## C26H34I2N6Ni (P-1)
ML-r2SCAN+rVV10 shifted to the HSE06 gap results
photon energy at which the direct absorption coefficient reaches 1 μm⁻¹: 4.3 eV

## orthorhombic Hg3CdLi2Na6I16 (No. 65)
ML-r2SCAN+rVV10 shifted to the HSE06 gap results
photon energy at which the direct absorption coefficient reaches 1 μm⁻¹: 2.7 eV

## orthorhombic HgCu2SiTe4 (No. 31)
ML-r2SCAN shifted to the HSE06 gap results
photon energy at which the direct absorption coefficient reaches 1 μm⁻¹: 1.0 eV

## cubic VNa6F8 (No. 225)
ML-r2SCAN+U shifted to the HSE06 gap results
photon energy at which the direct absorption coefficient reaches 1 μm⁻¹: 6.3 eV

## rhombohedral TaTl3Se3S (No. 160)
ML-r2SCAN+rVV10 shifted to the HSE06 gap results
photon energy at which the direct absorption coefficient reaches 1 μm⁻¹: 2.8 eV

## trigonal Tl2NpP2O8 (No. 147)
ML-r2SCAN+U shifted to the HSE06 gap results
photon energy at which the direct absorption coefficient reaches 1 μm⁻¹: 4.3 eV

## trigonal Mo2AlCsO8 (No. 164)
ML-r2SCAN shifted to the HSE06 gap results
photon energy at which the direct absorption coefficient reaches 1 μm⁻¹: 5.7 eV

## monoclinic NO2TlCl4 (No. 14)
ML-r2SCAN+rVV10 shifted to the HSE06 gap results
photon energy at which the direct absorption coefficient reaches 1 μm⁻¹: 3.5 eV

## orthorhombic V2Ti3Np3Sr3O22 (No. 33)
ML-r2SCAN shifted to the HSE06 gap results
photon energy at which the direct absorption coefficient reaches 1 μm⁻¹: 3.2 eV

## trigonal SrCaO2H2Br2 (No. 156)
ML-r2SCAN shifted to the HSE06 gap results
photon energy at which the direct absorption coefficient reaches 1 μm⁻¹: 5.9 eV

## BaCa5O6 (C2/m)
ML-r2SCAN shifted to the HSE06 gap results
photon energy at which the direct absorption coefficient reaches 1 μm⁻¹: 4.9 eV

## monoclinic SrGeF4 (No. 5)
ML-r2SCAN+U shifted to the HSE06 gap results
photon energy at which the direct absorption coefficient reaches 1 μm⁻¹: 5.6 eV